Predictions of a model fitted to DFT for materials that may not exist.

We ran ML-r2SCAN meta-GGA on BaCa2(PO4)2 (R-3) and found that its CBM effective mass is 1.6 mₑ.